Machine-learning estimates, not calculations

crystal & space group & case & theory & remark & result \\
\hline
alpha-quartz SiO2 & P3221 & C on Si's site next to interstitial Li & ML-predicted hybrid DFT (HSE06) & shallow levels aren't counted & (-1/-2) CTL below the CBM 0.23 eV \\
argutite (germanium dioxide) & - & (Ga_Ge + Ca_Ge) complex & surrogate hybrid DFT (HSE06) & shallow levels aren't counted & (0/-1) CTL below the CBM 2.97 eV \\